{"compound": "Na2LiCuTe2", "space_group": "Ibam", "system": "Na on Cu's site, in the growth that favours it most", "method": "ML-r2SCAN with HSE06 band edges", "remark": "further charges may be stable", "formation energy with Fermi level in mid gap [eV]": 0.39}
{"compound": "ordered ZnSe₀.₇₅S₀.₂₅", "space_group": "R3m", "system": "Hᵢ", "method": "an ML model of the study of a defect (r2SCAN, against HSE06's band edges)", "remark": "further charges may be stable", "defect's formation energy in mid-gap, under the growth that favours it [eV]": 2.02}
{"compound": "potassium neodymium tantalum sulfide K₃Nd₆TaS₁₃", "space_group": "C2", "system": "V_S, at the allowed chemical potentials that minimize its formation energy", "method": "ML-r2SCAN with HSE06 band edges", "remark": "further charges may be stable", "formation energy with Fermi level in mid gap [eV]": 0.56}
{"compound": "InCuSiS₄", "space_group": "I4̄", "system": "Hᵢ, at the allowed chemical potentials that minimize its formation energy", "method": "ML-r2SCAN with HSE06 band edges", "remark": "further charges may be stable", "formation energy with Fermi level in mid gap [eV]": 1.50}
{"compound": "HoSeBr", "space_group": "Pmmn", "system": "Hᵢ", "method": "an ML model of the study of a defect (r2SCAN+rVV10, against HSE06's band edges)", "remark": "further charges may be stable", "defect's formation energy in mid-gap, under the growth that favours it [eV]": 1.84}
{"compound": "lanthanum yttrium oxide", "space_group": "Pnma", "system": "F_O, at the allowed chemical potentials that minimize its formation energy", "method": "ML-r2SCAN with HSE06 band edges", "remark": "further charges may be stable", "formation energy with Fermi level in mid gap [eV]": -0.75}
{"compound": "sodium barium arsenide Na₄BaAs₂", "space_group": "R3̄m", "system": "V_Ba, at the allowed chemical potentials that minimize its formation energy", "method": "ML-r2SCAN+rVV10 with HSE06 band edges", "remark": "further charges may be stable", "formation energy with Fermi level in mid gap [eV]": 1.59}
{"compound": "manganese(IV) carbonate", "space_group": "R3̄", "system": "Li_Mn, at the allowed chemical potentials that minimize its formation energy", "method": "ML-r2SCAN with HSE06 band edges", "remark": "further charges may be stable", "formation energy with Fermi level in mid gap [eV]": 4.23}